Predictions of a model fitted to DFT for known or invented materials (not calculations):

Task: estimate the ML-r2SCAN meta-GGA result for MnRh3Ga2 (P-3m1).
Answer: free-carrier plasma frequency 3.98 eV

Task: estimate the ML-r2SCAN meta-GGA result for LaTiC2 (Fd-3m).
Answer: K0 157 GPa

Q: What does ML-r2SCAN with HSE06 band edges give for interstitial H in Lu2WO6 (P212121) (remark: further charges may be stable)?
A: The (-1/0) thermodynamic transition level above the valence band edge is 4.56 eV.

Task: estimate the ML-r2SCAN+U result for Ra₃Li₅MnCr₃F₂₂ (P312).
Answer: mh* 40 m_e

Task: estimate the ML-r2SCAN+rVV10 with HSE06 band edges result for F-43m CuBr(110) on I-42d SiO2(100).
Answer: ΔEv (film relative to the substrate) 3.87 eV

Task: estimate the ML-r2SCAN meta-GGA result for Zn4Tl2Sb3I5 (Cmm2).
Answer: high-frequency dielectric constant ε∞ (r2SCAN) 6.99

Q: What does ML-HSE06 with spin–orbit coupling give for the Ga₀.₁₂₅In₀.₈₇₅Sb/Ga₀.₀₆₂₅Al₀.₉₃₇₅Sb interface, pseudomorphic on InAs(110) (remark: this method failed a lab check)?
A: The ΔEv (first layer relative to the second layer) is 0.70 eV.

Q: What does ML-r2SCAN+U and HSE06 give for PbF₄ (lead(IV) fluoride) (I4₁/a)?
A: The total (electronic + ionic) dielectric constant is 9.4.